Estimates, from a fitted model

For each compound: ML-estimated Debye characteristic temperature [K]; ML-estimated melting point [K]
Li3S10VW3: 287 1213
Nb0.8Co0.94Cu0.06Sb: 355 1564
Se8SnV4: 254 1383
Ba0.9K0.1SbO3 (Pm-3m): 423 1697
Hf2O7Sm2: 459 2625
La5MgPb3: 167 1513
IrSi3Sr: 338 1638
LaFePO0.96F0.04 (P4/nmm): 360 1840